# A fitted model's guesses (not simulated directly)

compound  symmetry  case  theory  result
hexagonal barium chloride  -  (21$\bar{3}$0) facet  ML-r2SCAN+rVV10  γ$_{surf}$ 0.44 J m⁻²
iridium triarsenide (IrAs$_{3}$)  No. 63  (0 2 1) facet  ML-DFT (r2SCAN)  workfunction 5.01 eV